# Properties predicted by machine learning for materials that may not exist

ML-r²SCAN run on FrZn₄P₃ (P2₁/c) finished: ion-clamped dielectric constant (r²SCAN) = 9.7
ML-r2SCAN and r2SCAN+rVV10 run on Cs₂UTe₄ (C2/c) finished: optical dielectric constant = 9.2
ML-HSE06, on the structure from r2SCAN run on Gd₃Y₆ScGe₇O₂₉ (P1̄) finished: optical dielectric constant = 3.62
ML-r²SCAN run on Hg₃Ge₉B₃₆C (R3m) finished: optical dielectric constant = 10.0
ML-HSE run on strontium cobalt tungstate (I4/mmm) finished: optical dielectric constant = 4.41
ML-HSE run on antimony trioxide (P2₁) finished: optical dielectric constant = 4.33
ML-r2SCAN and r2SCAN+rVV10 run on RbLi₂TaTe₄ (Ama2) finished: optical dielectric constant = 5.00
ML-r2SCAN and HSE06 run on monoclinic double perovskite Sr₂HoSbO₆ finished: optical dielectric constant = 3.59
ML-r²SCAN run on Na₃SiO₃(OH)·H₂O (P2₁/c) finished: optical dielectric constant = 2.30
ML-HSE run on Sr₂YNi₂GaO₇ (Ima2) finished: optical dielectric constant = 3.86
ML-r2SCANh run on Al₂SiO₅ (Cmcm) finished: optical dielectric constant = 2.89
ML-HSE06+D3 run on CeSbOS₂ (C2/m) finished: optical dielectric constant = 7.57
ML-r2SCANh run on ZnAl₁₀O₁₆ (Cm) finished: optical dielectric constant = 2.96
ML-r²SCAN run on ordered BeGe₀.₅Si₀.₅P₂ (P1̄) finished: optical dielectric constant = 9.4
ML-HSE run on C₁₅H₁₄N₃O₂Pd (P1̄) finished: optical dielectric constant = 3.15
ML-r²SCAN run on CaPdTeO₆ (P312) finished: optical dielectric constant = 4.68
ML-r²SCAN run on C2H6NaO3PSe (P21/c) finished: optical dielectric constant = 2.63
ML-HSE run on Sc₁₇Ir₆VO₃₆ (P1) finished: optical dielectric constant = 4.67
ML-HSEsol run on MgScGa7SnP10 (P21/c) finished: optical dielectric constant = 9.2
ML-r2SCANh run on Sr₃Ga₂S₆ (C2/c) finished: optical dielectric constant = 4.54
ML-HSE run on MnAl2O4 (Fd-3m) finished: optical dielectric constant = 3.20
ML-r²SCAN run on SrAl2O4 (P21/c) finished: optical dielectric constant = 2.79
ML-HSE run on bismuth bromide (R3̄) finished: optical dielectric constant = 4.62
ML-HSE run on Sr2NiWO6 (Fm-3m) finished: optical dielectric constant = 4.27